Output of a DFT surrogate for real and hypothetical materials (not simulated directly).

monolayer PdS2 on graphite | ML-r2SCAN+rVV10 with HSE06 band edges (remark: this method failed a lab check) | electron barrier 0.65 eV
Ta3Cu2N (P4132), (111) surface | ML-r²SCAN | surface energy 2.60 J/m2
AuTiO$_3$ (P$\bar{1}$, #2), $\mathrm{C_{O}}$ | ML-r2SCAN+rVV10 with HSE06 band edges (remark: further charges may be stable) | transition level above valence band (0/-1) 0.93 eV
ML WS$_2$ in contact with Cr (110) | ML-r2SCAN+rVV10 | unrelaxed work of separation 1.73 J/m²
Cr (Pm$\bar{3}$n, #223), dilute-limit S incorporation | ML-r²SCAN | heat of solution from its element 0.85 eV
Al$_3$Sc (111) in contact with VSi$_2$ (0001) | ML-r2SCAN+rVV10 (remark: this method failed a lab check) | work of separation 2.88 J/m²
Sr$_4$Bi$_2$O (I4/mmm, #139), $\mathrm{V_{Sr}}$ migration, ion charge: 2, path: the easiest | ML-HSE06 on a learned potential's paths | migration barrier 0.83 eV
Ba$_7$Sn$_3$N$_2$(110) slab (Cmmm, #65) | ML-RPBE | adsorption energy of O by RPBE -1.23 eV
a-As$_{47}$Ga$_{14}$Se$_9$S$_{30}$ | an ML model of a learned potential | density 3.95 g/cm³
PtAuF$_6$ (P$\bar{1}$, #2) | ML-r²SCAN | estimated band gap 0.85 eV
Li$_2$Ca$_9$Ti$_3$B$_2$P$_6$Se$_{11}$(001) slab (I$\bar{4}$m2, #119) | an ML model of the study of adsorption in HSE06 (starting from r2SCAN's structures) | adsorption energy of H by HSE06 0.23 eV
Rb$_6$CaTa$_2$Al$_4$Te$_{15}$ (Pc, #7) | ML-r2SCAN+rVV10 (remark: without LO-TO splitting) | top optical phonon 370 cm-1